| formula | space group | case | theory | remark | result |
|---|---|---|---|---|---|
| amorphous La87Zr13 oxynitride with 32% N | - | - | ML-r2SCAN+rVV10 | a learned potential made the glass | elastic modulus (E) 74 GPa |
| ScInTe3 | Cmc21 | Sn_In defect, under the most favorable growth conditions for the defect | ML-r2SCAN+rVV10 with HSE06 band edges | further charges may be stable | defect formation energy E^f for a mid-gap Fermi level 0.5 eV |